Estimates for ideal, clean interfaces

## hexagonal TaS₂ (0001)/tetragonal InGaP₂ (112) [zincblende (110)] stack
ML-r2SCAN+rVV10 results
remark: this method failed a lab check: work of separation
work of separation: 0.4 J/m²